Machine-learning estimates, not calculations

compound	method	remark	work of separation [J/m²]
CuZn(110) on a ZnO(10−10) substrate	estimated r2SCAN+rVV10	this method failed a lab check: a work of adhesion's change between two substrates	1.4